Learned estimates of DFT results

ML-r2SCAN meta-GGA predicts that Lu2AgCuO4 [P-6m2] has a mean energy of the longitudinal polar phonons of 53.6 meV.

ML-r2SCAN meta-GGA gives MgZn6Cu2O8 [Cmc2_1] a mean energy of the longitudinal polar phonons of 56.7 meV.

ML-r²SCAN+rVV10 and r²SCAN predicts that Sr3MgTe4 [Cmmm] has a mean energy of the longitudinal polar phonons of 21.1 meV.

ML-r2SCAN meta-GGA predicts that K5Cd2Si3P3O18 [P21/c] has a mean energy of the longitudinal polar phonons of 43.9 meV.

ML-r2SCAN meta-GGA gives Y2Sc4O9 [P6_3cm] a mean energy of the longitudinal polar phonons of 78.2 meV.

ML-r2SCAN meta-GGA predicts that SmScO3 [Pnma] has a mean energy of the longitudinal polar phonons of 69.3 meV.

ML-r2SCAN meta-GGA gives BiMg2FeO6 [R3] a mean energy of the longitudinal polar phonons of 71.0 meV.

ML-r2SCAN meta-GGA predicts that Zr2WO4(SbO4)2 [Pbcn] has a mean energy of the longitudinal polar phonons of 68.5 meV.